A fitted model's guesses for known or invented materials.

ML-r2SCAN+rVV10 run on silica (001) [P4_12_12]/Ca4Bi2O (001) [I4/mmm] junction (remark: this method failed a lab check) finished: work of separation = 1.75 J/m²